Estimates for ideal, clean interfaces

[ML-r2SCAN+rVV10] Co(0001)/B-terminated HfB2(0001) (remark: this method has passed no lab check, and failed one on pairs that react): interface separation energy = 5.1 J/m^2
[ML-r2SCAN+rVV10] Pt2Si(100) [I4/mmm] grown on Li3TaO4(001) [C2/c] (remark: this method failed a lab check: work of separation): work of separation per unit area = 0.9 J/m^2